Neural-network predictions

Within ML-r2SCAN+U, CrBaLiF6 [I41/amd] is found to have a shear modulus of elasticity of 21.8 GPa.
Within ML-DFT (r2SCAN), BiPt6Mg [Fm-3m] is found to have a shear modulus of elasticity of 60 GPa.